orthorhombic ZnCuScS3 in Cmcm by ML-r²SCAN -> bulk modulus (K) 68 GPa
trigonal Ba7SrCa16Ga8 in P3m1 by ML-r²SCAN -> bulk modulus (K) 18 GPa
orthorhombic Rb2Se2 in Immm by ML-r2SCAN+rVV10 -> bulk modulus (K) 14 GPa
tetragonal Ca3V4Ag9MoRh5 in P4/mmm by ML-r²SCAN -> bulk modulus (K) 104 GPa
triclinic La6ZnNi2As3 in P1 by ML-r2SCAN+rVV10 -> bulk modulus (K) 60 GPa
trigonal Hf3ZrSn2C2 in P3m1 by ML-r²SCAN -> bulk modulus (K) 145 GPa
Mg2NF in I-42d by ML-r²SCAN -> bulk modulus (K) 91 GPa
triclinic La4Hf5Si4O22 in P-1 by ML-r2SCAN+U -> bulk modulus (K) 139 GPa
Zn4RhAu in P4/mmm by ML-r²SCAN -> bulk modulus (K) 129 GPa
orthorhombic AlTe2As in Pnma by ML-r²SCAN -> bulk modulus (K) 22 GPa
Sc4RhInGa2 in R-3m by ML-r²SCAN -> bulk modulus (K) 94 GPa
tetragonal Sn3Ge3Pd2O16 in P4/mmm by ML-r²SCAN -> bulk modulus (K) 231 GPa
Ag2SnF5 in Pnma by ML-r2SCAN+U -> bulk modulus (K) 49 GPa
orthorhombic Al2Zn3Co2Cu2Au3 in Pmm2 by ML-r²SCAN -> bulk modulus (K) 137 GPa
tetragonal Mg6OF11 in I4_1/acd by ML-r2SCAN+U -> bulk modulus (K) 110 GPa
orthorhombic Hf3Ni2Ge3 in Cmcm by ML-r²SCAN -> bulk modulus (K) 163 GPa